# Surrogate-model predictions for materials that may not exist

Calculations on an Al0.9Ba0.1O1.45 gate dielectric on 1L-WS2 with ML-r2SCAN with hybrid band edges (remark: a learned potential made the glass; this method failed a lab check) yield a conduction band step from WS2 to Al0.9Ba0.1O1.45 of 2.28 eV.

With ML-HSE, we obtain for Mo4ThK4O16 (space group I41/a, #88) a predicted bandgap of 5.45 eV.

With ML-HSE06+SOC, we obtain for In0.75Ga0.25As0.8125Sb0.1875/In0.125Al0.75Ga0.125Sb on In0.75Al0.25As(001) (remark: this method failed a lab check) a valence band step from In0.125Al0.75Ga0.125Sb to In0.75Ga0.25As0.8125Sb0.1875 of -0.25 eV.

Calculations on a crystalline MoNbC2 gate on hafnium silicate with ML-r²SCAN (remark: a learned potential made the glass; this method failed a lab check) yield an EWF of 4.51 eV.

With ML-r²SCAN, we obtain for Au16In2S9O3 (space group Imm2, #44) a shear modulus μ of 11.6 GPa.

Calculations on Ti3Sr2O8 (space group P63mc, #186) with ML-r²SCAN yield an optical dielectric constant calculated with r2SCAN of 4.47.

With ML-r2SCAN+rVV10, we obtain for Fm-3m aluminum(111) on Pa-3 SrN2O6(110) (remark: this method failed a lab check) an interface separation energy of 2.23 J/m².

Calculations on Sr2SiO4 (distrontium silicate) (space group P-4, #81) with ML-DD-r2SCANH yield a predicted bandgap of 7.77 eV.

Calculations on Al0.61Si0.31La0.08O1.37N0.19 glass with an ML model of a learned potential yield a specific mass of 3.15 g/cc.

With ML-r2SCAN+rVV10, we obtain for Zr0.77B0.23O1.02N0.58 glass (remark: a learned potential made the glass) a formation energy relative to the pure elements of -2.69 eV per atom.

Calculations on a (110) slab of ordered Cu2In0.5Al0.5 (space group Pmmn, #59) with ML-r²SCAN yield a r²SCAN adsorption energy of H of -0.25 eV.

With ML-r²SCAN, we obtain for VTeSe (space group P-1, #2) a shear modulus μ of 14.9 GPa.

With ML-r2SCANh, we obtain for AlGaMgSiAs4 (space group I-4, #82) an E_f of -0.49 eV per atom.

Calculations on KSnClO6 (space group P312) with ML-HSE yield a high-frequency dielectric constant of 2.53.

With ML-HSE, we obtain for a (01-114) slab of VMn2S3 (space group R-3c, #167) (from the bulk band edges) an E_vac − E_VBM of 5.55 eV.

With ML-r²SCAN, we obtain for a neutral Ag monovacancy (VAg) in Ag2PtGeS4 (space group I-42m, #121) (Ag-rich) a formation energy E_f of 0.50 eV.

Calculations on Ni5Bi2Te6Br2 (space group R-3, #148) with ML-r2SCAN+rVV10 yield a shear modulus μ of 22.7 GPa.

With an ML model of a dielectric-dependent hybrid+SOC, we obtain for the strontium zirconate/lead titanate interface, strained to La0.5Y0.5ScO3 (001) (remark: this method failed a lab check) a valence band step from PbTiO3 to SrZrO3 of -1.61 eV.

Calculations on Al6B4Se15 (space group Pbcn, #60) with ML-r²SCAN yield a CBM effective mass of 0.75 m₀.

Calculations on InSiTe3 (space group P-31m, #162) with ML-HSE06 with spin-orbit coupling yield a predicted bandgap of 0.76 eV.

Calculations on La2Ge3H2I8Br2 (space group P63/mmc, #194) with ML-r2SCAN+rVV10 yield a shear modulus μ of 9.3 GPa.

Calculations on monolayer ZrS3 on Fe(100) with ML-r2SCAN+rVV10 yield a rigid work of separation of 4.32 J/m².

With ML-r2SCAN with HSE06's shift, we obtain for ZnO-GeO2-WO3 glass (29 mol% GeO2 and 19 mol% WO3, balance ZnO) (remark: a learned potential made the glass; this method failed a lab check) a predicted Tauc band gap of 4.06 eV.

Calculations on 1L-HfS2 supported on HfSiS with ML-r2SCAN+rVV10 yield a rigid work of separation of 0.26 J/m².